Approximate values from a learned model

Q: What does ML-HSE06 give for monoclinic K2NaLaTe3 (P21/c, No. 14)?
A: The estimated SOC-corrected minimum direct gap is 2.47 eV.

Task: estimate the ML-HSE06 result for BaSr4U3O14 (Cmce).
Answer: estimated SOC-corrected minimum direct gap 3.64 eV